Formula & Theory & Remark & Static dielectric constant \\
\hline
amorphous zirconium silicon barium oxide (Zr$_{0.48}$Si$_{0.37}$Ba$_{0.15}$O$_{1.85}$) & ML-DFT (r2SCAN) & a learned potential made the glass & 13.0 \\
amorphous B62Al20Y18 oxide & ML-DFT (r2SCAN) & a learned potential made the glass & 7.24 \\